Please note that all values here are machine-learned estimates of the indicated method's results, not actual calculations or measurements. Some random noise has been added.

The ML-predicted HSE06 functional places the neutral complex binding energy for one Ni atom in an interstitial position and the Nb interstitial in adjacent positions in the Ge (Fd-3m) lattice at 1.12 eV.
For a layer of CuPd(110) on a substrate of rutile-type RuO2(100) with a sheet density of 1.1e15 Cr atoms per cm² sandwiched between them (remark: this method has passed no lab check, and failed one on pairs that react), the relaxed work of adhesion at the ML-predicted r2SCAN+rVV10 level of theory is about 2.5 J/m².
The predicted complex binding energy (sum of the two neutral formation energies minus that of the neutral pair) for a pair of adjacent defects in In0.5Ga0.5As, with In and Ga in alternate (001) planes (the real alloy is mostly random) comprising a single Ti interstitial and one Cl atom in place of a host As atom, using ML-predicted HSE06, is about -0.4 eV.
Entry for Sb substituting for Te as a nearest neighbour of one Sn atom in place of a host Cd atom in CdTe (F-43m): ML-predicted HSE06 binding energy (cost of moving the two defects far apart, all species neutral) = 2.2 eV.
Entry for the Ti(0001)/HfC(001) (rock salt structure) stack with a sheet density of 1.2e15 P atoms per cm² between the layers (remark: this method has passed no lab check, and failed one on pairs that react): ML-predicted r2SCAN+rVV10 relaxed work of separation (cost per unit area of detaching the film, with the impurity on the more favourable face) = about 1.9 J/m2.
Based on ML-predicted HSE06, the defect binding energy (pair and separate parts all uncharged, positive means bound) for a complex of a single H interstitial and Ni on the Si sublattice at nearest-neighbour separation in silicon is estimated at about 1.8 eV.
The predicted interfacial segregation energy (energy at the preferred interface site, taking the semiconductor interior as zero) for substitutional Ga at the interface that Ge(001) forms with ScRu (remark: an idealized interface), using ML-predicted r2SCAN, is -0.9 eV.
Based on ML-predicted r2SCAN+rVV10, the relaxed work of separation (impurity left on the energetically preferred surface) for Cd(0001) deposited over C at an areal density of 3.4 nm^-2 on HfO2(001) (tetragonal zirconia structure) (remark: this method failed a lab check: a work of adhesion's change between two substrates) is estimated at 0.44 J/m².
ML-predicted HSE06 binding energy (neutral pair relative to its separate neutral parts, positive if bound) for a complex of a single S vacancy and a single Cu interstitial at nearest-neighbour separation in WS2 (P63/mmc): about 1.11 eV.
The ML-predicted r2SCAN result for the interfacial dopant segregation energy of an interface between Sn and SiGe(110) containing a single Pd interstitial (remark: an idealized interface) is about -1.30 eV.
